Predictions of a model fitted to DFT for possibly hypothetical materials.

At the ML-r2SCAN with HSE06 band edges level, a niobium vacancy in cubic Cu6TaNbTe8 (space group F-43m, no. 216) (remark: further charges may be stable) shows a transition level above valence band (+1/0) of 0.38 eV.
At the ML-r2SCAN+rVV10 level, monoclinic Ge12Te8Se3S3 (space group Pm, no. 6) (for T = 300 K) shows an isotopically pure lattice thermal conductivity of 1.40 W/(m K).
At the ML-r2SCAN+U level, ZnLuVO5 (space group C2/c) shows a bulk modulus of 99 GPa.
At the ML-r2SCAN meta-GGA level, LuFe2SiSeBrO7 (space group P-1) (at 300 K) shows an isotopically pure lattice thermal conductivity of 2.01 W/(m K).
At the ML-r2SCAN+rVV10 level, ZnSb2F12 (space group P-1) shows a formation energy of -2.54 eV/atom.
At the ML-r2SCAN with HSE06 band edges level, a nitrogen substitutional on oxygen in hexagonal CuO (space group P6_3mc, no. 186) (remark: further charges may be stable) shows a transition level above valence band (0/-1) of 1.10 eV.
According to ML-r2SCAN with HSE06 band edges, a Ni2Ge/6H-SiC (000-1) Schottky contact (remark: this method failed a lab check) has an electron barrier of 0.99 eV.
At the ML-r2SCAN meta-GGA level, a (10-13) slab of hexagonal LuZn3P3 (space group P6_3/mmc, no. 194) shows an ionization potential of 4.54 eV.
According to ML-r2SCAN meta-GGA, crystalline NbW on amorphous HfSiO4 with 2 O/nm² between them (remark: a learned potential made the glass; this method failed a lab check) has an effective work function of 4.25 eV.
According to ML-HSE06 hybrid DFT, a (101) slab of triclinic AuRuF6 (space group P-1, no. 2) (from the bulk band edges) has an ionization potential of 8.68 eV.
At the ML-HSE06 hybrid DFT level, a (0001) slab of trigonal PtSnS4 (space group P-3m1, no. 164) (from the bulk band edges) shows an ionization potential of 6.62 eV.
According to an ML model of the study of a defect (r2SCAN+rVV10, against HSE06's band edges), N on Se's site in Ag2CdSiSe3S (space group Cm) (remark: further charges may be stable) has a defect's formation energy in mid-gap, under the growth that favours it of 2.71 eV.
According to ML-r2SCAN meta-GGA, orthorhombic Zn3AuGa2 (space group Ibam, no. 72) has a plasma frequency of 6.62 eV.
According to ML-r2SCAN+rVV10 with HSE06 band edges, tetragonal HgCdTe2 (100) [zincblende (110)] contacted by tetragonal MnGa (001) (remark: this method failed a lab check) has an electron barrier of -0.44 eV.
According to ML-HSE06 hybrid DFT, Zr on Pb's site in PbO (space group P4/nmm) (remark: further charges may be stable) has a transition level above valence band (+1/0) of 1.87 eV.
At the ML-r2SCAN+rVV10 level, hexagonal KHo3Te4 (space group P6_3/mmc, no. 194) shows a formation energy of -1.58 eV/atom.